| Crystal | Space group | System | Method | Remark | Result |
|---|---|---|---|---|---|
| junction between Ge₀.₂₁₈₇₅Si₀.₇₈₁₂₅ and Ge₀.₉₆₈₇₅Si₀.₀₃₁₂₅ (substrate: Si(001)) | - | - | ML-HSE06 with spin–orbit coupling | this method failed a lab check | barrier height for holes going from Si₀.₇₈₁₂₅Ge₀.₂₁₈₇₅ to Si₀.₀₃₁₂₅Ge₀.₉₆₈₇₅ -0.79 eV |
| amorphous Si71Ti29 oxide | - | - | ML-r2SCAN meta-GGA | a learned potential made the glass | estimated band gap including tail states 3.55 eV |
| Tl₄TiSnO₆ | P1̄, #2 | temp. 300 K | ML-r²SCAN+U | - | monoisotopic lattice thermal conductivity 0.91 W/m·K |
| crystalline MoRe on amorphous ZrO2 with 7 O/nm² between them | - | - | ML-r2SCAN meta-GGA | a learned potential made the glass | work of separation W_sep without relaxation 2.74 J m-2 |